Estimated by a model fitted to DFT

When a film of Fm3̄m Fe₃Si (111) on Pm3̄m CsPbF₃ (100) is calculated with ML-estimated r2SCAN+rVV10 (remark: this method failed a lab check: work of separation), the work of separation per unit area is 1.56 J/m².
We ran ML-estimated r2SCAN+rVV10 on a film of Pm3̄n Mo₃Si (111) on Pm3̄n Mo₃Ge (100) and found that its work of separation per unit area is 4.79 J/m².
We ran ML-estimated r2SCAN+rVV10 on a film of P2₁/m TiS₃ (001) on Fm3̄m PbTe (100) and found that its work of separation per unit area is 0.33 J/m².
When P63/mmc Pt2Si3(0001) on Fm-3m KI(110) is calculated with ML-estimated r2SCAN+rVV10 (remark: this method failed a lab check: work of separation), the work of separation per unit area is 0.53 J/m².
We ran ML-estimated r2SCAN+rVV10 on a film of Fd3̄m MgCu₂ (100) on R3̄m NaInSe₂ (112̄0) (remark: this method failed a lab check: work of separation) and found that its work of separation per unit area is 1.38 J/m².
When Fm-3m Pt(100) on Pm-3m VRh3(110) is calculated with ML-estimated r2SCAN+rVV10, the work of separation per unit area is 5.6 J/m².
We ran ML-estimated r2SCAN+rVV10 on a film of Fd3̄m MgRh₂O₄ (111) on P6₃mc AlN (0001)A and found that its work of separation per unit area is 4.05 J/m².
We ran ML-estimated r2SCAN+rVV10 on a film of Pm3̄m SrTl (110) on R3̄m NaHoS₂ (0001) (remark: this method failed a lab check: work of separation) and found that its work of separation per unit area is 0.86 J/m².
When a film of P4̄m2 InGaSb₂ (112) [zincblende (110)] on Pca2₁ HfO₂ (110) is calculated with ML-estimated r2SCAN+rVV10, the work of separation per unit area is 0.54 J/m².
We ran ML-estimated r2SCAN+rVV10 on a film of C2/m Ni₃Sn₄ (001) on Fd3̄m Fe₃O₄ (111) and found that its work of separation per unit area is 2.29 J/m².
We ran ML-estimated r2SCAN+rVV10 on a film of I4̄ Cu₂ZnSnS₄ (100) on P2₁/m ZrSe₃ (001) and found that its work of separation per unit area is 0.19 J/m².
We ran ML-estimated r2SCAN+rVV10 on a film of R3̄m AgScO₂ (0001) on Pnma SrZnO₂ (001) and found that its work of separation per unit area is 1.35 J/m².
When P6/mmm MgB2(10-10) on Fm-3m Rh(100) is calculated with ML-estimated r2SCAN+rVV10, the work of separation per unit area is 4.91 J/m².
When a film of P4̄2₁c Pd₄S (001) on Fd3̄m MgSc₂S₄ (110) is calculated with ML-estimated r2SCAN+rVV10 (remark: this method failed a lab check: work of separation), the work of separation per unit area is 1.82 J/m².
When a film of Pm3̄m Sc₃InN (111) on Pmmn Cu₃Sn (100) is calculated with ML-estimated r2SCAN+rVV10, the work of separation per unit area is 2.61 J/m².
We ran ML-estimated r2SCAN+rVV10 on a film of Im3̄m Cs (110) on C2/m CuAl (112̄) and found that its work of separation per unit area is 0.9 J/m².